Estimates, from a fitted model

# ML-estimated band gap [eV]; ML-estimated thermal conductivity [W/(m K)]; ML-estimated heat of formation [eV atom⁻¹]; ML-estimated linear expansion coefficient [10⁻⁶/K]
Ca2Ge4O9F2 | 5.19 3.99 -2.57 8.8
CaO₈V₂Zn₂ | 2.99 1.82 -2.45 7.9
Ca₂CoP₂HO₉ | 3.68 2.11 -2.61 11.5
Ba₂Ag₄Ge₇Te₁₂Se | 0.80 0.448 -0.42 16.9
KV3Te2O12 | 2.56 1.47 -1.96 16.4
Ga0.95Al0.05P | 2.27 36.1 -0.53 5.1
Rb₂BaTiGe₂S₈ | 2.12 0.67 -1.29 19.3
TaAgS₂O₇ | 3.62 1.45 -1.70 13.4
Cs₂LiInBr₆ | 3.75 0.463 -1.69 37.9
Sr₀.₀₆Ca₀.₉₄MgZnN₂ | 2.53 4.49 -0.78 11.2
SmMo₅.₉Cr₀.₁O₈ | 1.01 2.73 -1.99 9.6
KSr₂Ta₃Se₁₀ | 1.10 0.61 -1.24 17.0
Cs₄Nb₂Se₁₁ | 1.73 0.64 -0.95 31.3
Sn₀.₈Zr₀.₂O₂ | 4.15 24.7 -2.33 4.1
CsGaP2S6 | 3.31 1.04 -0.79 20.7
Pr1.96In0.04Ru2O7 | 0.29 3.32 -2.41 8.1
Li2Tb4CdPbS10 | 2.15 0.88 -1.74 12.6
KGaGe₂S₆ | 3.21 1.25 -0.83 13.7
ZnNbNO₂ | 2.42 3.28 -1.84 8.6
P₂PtSe₆ | 1.22 4.15 -0.23 17.0
Rb₃Zn(BO₂)₅ | 4.66 1.94 -2.50 20.8
CdInPSe | 1.41 7.0 -0.53 5.6
KEuBr₃ | 3.02 0.84 -2.25 27.9
Rb₁.₅₄Cu₀.₈₇Ti₇.₁₃O₁₆ | 2.31 2.22 -3.04 9.1
CaW₀.₂Cr₀.₈O₄ | 2.70 4.30 -2.48 10.5
AgAl₀.₂₇Ga₀.₇₃O₂ | 2.59 4.85 -1.67 7.6
Cs2SnAg2S4 | 2.79 0.488 -0.83 23.9
Na₀.₀₃₂₅Ag₀.₆₁₇₅Bi₀.₄₅I₂ | 1.67 0.254 -0.38 25.2
Pr₀.₁₈Ce₂.₈₂MoO₇ | 1.93 1.70 -3.33 10.1
Cd₀.₅Mg₀.₅S₀.₆Se₀.₄ | 3.04 3.75 -1.17 4.6
RbSiB3O7 | 7.32 3.20 -2.80 13.3
VSb₁.₆Al₀.₄S₅ | 1.09 0.86 -0.65 16.9